Estimates, from a fitted model

ML-estimated modulus of elasticity [gigapascals]
Ba4TiIr3O12: 124
Zn0.5568Ga0.0232Ni0.44Pt0.98: 190
Ca0.21Sr0.79Co1.92As2: 99
Dy2BaSe4: 71
SnSeO [No. 129]: 78
Cu0.3Ni0.7 [No. 225]: 190
Zn0.85Ga3.15N0.95: 106
Nb3Hf7I3O7: 135
Mg0.2Zn0.8Te: 53
Zr0.9Y0.1O1.971: 211
Zr0.7Cr2.3: 187
Ti0.8Mo0.2C: 487
TaCuSeO: 126
MnHfSb: 142
Si2In2S7: 44.9
TiP4CN4 [No. 225]: 128
Y0.93Ba0.07C: 130
Pt2TiZnSb2: 123
Ti0.6Hf0.4C: 441
V4MgAs2O16: 100
Nd4Mn1.55Ag1.25Ge3.76Si0.24: 112
Cr2AlN: 249
Ge7Pt6: 157
Sc4SbTe2: 93
Zr3Si0.1Ge0.9C2: 278
Tm2MgSi0.5Ge1.5: 144
NiSb3: 105
Nb14Ta8Sc: 127
Er4Ge20Au3: 88
Zr2Sr2C3N: 160
PtMo16V2La: 223
Nb10.2Co2.8: 184